ML-r²SCAN+rVV10 gives amorphous S74Ga21Zr5 oxynitride with 74% N (remark: a learned potential made the glass) a density of 3.55 g/cm³.

ML-r²SCAN+rVV10 gives melt-quenched amorphous Si₂₀Zr₅.₇Al₅.₄Mg₄.₇O₆₄.₂ (remark: a learned potential made the glass) a density of 2.99 g/cm³.

ML-r²SCAN+rVV10 predicts that amorphous Ta29Si26Zr26Ge19 oxide (remark: a learned potential made the glass) has a density of 4.97 g/cm³.

ML-r²SCAN+rVV10 gives melt-quenched amorphous SbPTeSe (atomic ratio Sb:P:Te:Se = 44:32:18:6) (remark: a learned potential made the glass) a density of 5.29 g/cm³.

ML-r²SCAN+rVV10 gives melt-quenched amorphous Hf₁₈.₉Ta₇.₇Si₅.₄O₆₇.₉ (remark: a learned potential made the glass) a density of 7.75 g/cm³.

ML-r²SCAN+rVV10 predicts that melt-quenched amorphous In₂₁.₂Zn₉.₄Zr₅.₇Ga₄.₅O₅₉.₃ (remark: a learned potential made the glass) has a density of 6.24 g/cm³.

ML-r²SCAN+rVV10 predicts that melt-quenched amorphous Bi₁₃Ta₉.₇Te₈Nb₂.₇O₆₆.₆ (remark: a learned potential made the glass) has a density of 7.26 g/cm³.

ML-DFT (r2SCAN) predicts that amorphous Fe41B23Co22Ta14 (remark: a learned potential made the glass) has a density of 9.68 g/cm³.

ML-r²SCAN+rVV10 predicts that amorphous Ga oxynitride with 24% N (remark: a learned potential made the glass) has a density of 5.28 g/cm³.

ML-r²SCAN+rVV10 predicts that melt-quenched amorphous In₂₈.₂Ga₅.₇Zn₄.₅Al₂.₅O₅₉.₁ (remark: a learned potential made the glass) has a density of 6.38 g/cm³.

ML-r²SCAN+rVV10 predicts that amorphous tin aluminum phosphorus oxide (Al/(Sn+Al+P) = 0.32, P/(Sn+Al+P) = 0.07) (remark: a learned potential made the glass) has a density of 5.43 g/cm³.

ML-r²SCAN+rVV10 gives amorphous Si70Mg23Y7 oxide (remark: a learned potential made the glass) a density of 2.70 g/cm³.

ML-r²SCAN+rVV10 predicts that amorphous Al49Hf41Nb10 oxide (remark: a learned potential made the glass) has a density of 6.35 g/cm³.

ML-r²SCAN+rVV10 predicts that amorphous Zn54Hf25Mo21 oxide (remark: a learned potential made the glass) has a density of 6.76 g/cm³.

ML-r²SCAN+rVV10 gives melt-quenched amorphous Nb₂₁.₁Al₁₀.₄O₆₈.₅ (remark: a learned potential made the glass) a density of 4.04 g/cm³.

ML-r²SCAN+rVV10 predicts that amorphous In74Ga15Cr11 oxide (remark: a learned potential made the glass) has a density of 6.44 g/cm³.